Estimates for ideal, clean interfaces

Pd (110)/HfGeTe$_{4}$ (010) junction by ML-r2SCAN+rVV10 (remark: this method failed a lab check: work of separation) => work of separation W$_{sep}$ 1.9 J/m^2
FeNi (101)/zinc-blende BN (100) junction by ML-r2SCAN+rVV10 (remark: this method failed a lab check: work of separation) => work of separation W$_{sep}$ 3.56 J/m^2
Pt$_{2}$Si (100)/CaCN$_{2}$ (11$\bar{2}$0) junction by ML-r2SCAN+rVV10 (remark: this method failed a lab check: work of separation) => work of separation W$_{sep}$ 0.87 J/m^2
LaPt$_{2}$ (100)/Ru$_{2}$Si (001) junction by ML-r2SCAN+rVV10 => work of separation W$_{sep}$ 3.11 J/m^2
P4/mmm FePt(001) on R-3m Sb(0001) by ML-r2SCAN+rVV10 => work of separation W$_{sep}$ 2.39 J/m^2
I-42m Cu2CdGeTe4(110) on F-43m GaSb(110) by ML-r2SCAN+rVV10 => work of separation W$_{sep}$ 0.73 J/m^2
trigonal La$_{2}$O$_{3}$ (01$\bar{1}$1)/Ga$_{2}$Te$_{5}$ (100) junction by ML-r2SCAN+rVV10 => work of separation W$_{sep}$ 0.39 J/m^2
ZnIn$_{2}$Se$_{4}$ (100)/InGaP$_{2}$ (100) [zincblende (110)] junction by ML-r2SCAN+rVV10 => work of separation W$_{sep}$ 0.66 J/m^2
Fm-3m CoSi2(110) on P3121 IrGe4(10-11) by ML-r2SCAN+rVV10 => work of separation W$_{sep}$ 2.23 J/m^2
Fm-3m Au(111) on Fm-3m K2Pt(111) by ML-r2SCAN+rVV10 (remark: this method failed a lab check: work of separation) => work of separation W$_{sep}$ 0.74 J/m^2
Pd$_{2}$B (101)/LaYO$_{3}$ (110) junction by ML-r2SCAN+rVV10 (remark: this method failed a lab check: work of separation) => work of separation W$_{sep}$ 1.15 J/m^2
TaN (11$\bar{2}$0) (P$\bar{6}$2m)/AuBr (001) junction by ML-r2SCAN+rVV10 (remark: this method failed a lab check: work of separation) => work of separation W$_{sep}$ 0.29 J/m^2
P-6m2 TaN(10-11) on Pnnm NiSb2(010) by ML-r2SCAN+rVV10 => work of separation W$_{sep}$ 2.65 J/m^2
P-3m1 TiTe2(0001) on Pm-3m Ti3AlC(111) by ML-r2SCAN+rVV10 => work of separation W$_{sep}$ 1.76 J/m^2
ThRh$_{3}$ (100)/Pt (100) junction by ML-r2SCAN+rVV10 => work of separation W$_{sep}$ 4.59 J/m^2
BP (110)/Ba$_{2}$PCl (10$\bar{1}$4) junction by ML-r2SCAN+rVV10 => work of separation W$_{sep}$ 0.93 J/m^2
MoSe$_{2}$ (0001)/K$_{2}$Te (111) junction by ML-r2SCAN+rVV10 => work of separation W$_{sep}$ 0.26 J/m^2
P4/mmm NbRu(101) on R-3m KLaTe2(0001) by ML-r2SCAN+rVV10 (remark: this method failed a lab check: work of separation) => work of separation W$_{sep}$ 0.35 J/m^2
Cu$_{3}$Au (111) deposited on Y-terminated YB$_{2}$ (0001) (aluminium diboride structure) by ML-r2SCAN+rVV10 (remark: this method has passed no lab check, and failed one on pairs that react) => work of separation W$_{sep}$ 2.93 J/m^2
V$_{3}$B$_{2}$ (201)/YScO$_{3}$ (100) junction by ML-r2SCAN+rVV10 (remark: this method failed a lab check: work of separation) => work of separation W$_{sep}$ 2.45 J/m^2
Pm-3m TbHg(111) on P-3m1 CaI2(0001) by ML-r2SCAN+rVV10 (remark: this method failed a lab check: work of separation) => work of separation W$_{sep}$ 0.47 J/m^2
In (001)/LaNbO$_{4}$ (110) junction by ML-r2SCAN+rVV10 (remark: this method failed a lab check: work of separation) => work of separation W$_{sep}$ 0.65 J/m^2
Fm-3m NaI(100) on I4/mmm Sr4As2O(001) by ML-r2SCAN+rVV10 => work of separation W$_{sep}$ 0.35 J/m^2
AlTi$_{4}$N$_{3}$ (0001)/Ag (100) junction by ML-r2SCAN+rVV10 => work of separation W$_{sep}$ 3.27 J/m^2